Estimates, from a fitted model

Columns: ML-estimated band-gap energy [eV]; ML-estimated melting point [K]; ML-estimated heat of formation [eV atom⁻¹]; ML-estimated thermal conductivity [W/(m K)]; ML-estimated ion-clamped dielectric constant
Y3AgSiS7 | 2.68 1500 -1.74 1.08 6.1
SrTe0.9Os0.1O3 | 2.17 1300 -2.14 1.46 3.61
monoclinic Ag2 Ba2 Hf1 Se5 (C2/m) | 1.39 1500 -1.44 0.52 7.5
Co0.3Ni0.7TiO3 | 2.27 1800 -2.48 3.36 5.1
F3 N4 Rh1 Sn3 | 1.84 1300 -0.79 6.2 5.7
Bi1 In2 Li1 O5 | 2.96 1500 -1.72 2.26 4.75
GeO5.9Ru2S0.1 | 0.75 1500 -1.34 10.6 10.3
Tb3BW0.97S0.03O9 | 3.85 1900 -3.28 1.77 4.02
Pt0.7Se0.3I4 | 0.95 550 -0.10 0.74 10.1
Tb4Nd2Si2O13 | 5.60 2200 -3.74 2.03 3.75
Au2 O9 Tm4 | 2.41 2000 -2.77 2.98 4.83
Rb10Li3Er3Pt2Cl30 | 2.78 810 -2.02 0.55 2.80
Cr2.88Ga0.12O4 | 2.87 2200 -2.33 10.0 5.5
Ag3 S8 Ta2 Tl3 | 2.12 960 -0.63 0.446 6.0
CaLaAgTe3 (Cmcm) | 1.61 1400 -1.39 0.94 8.1
LaAlGaAs3 | 0.70 1400 -0.86 2.18 12.3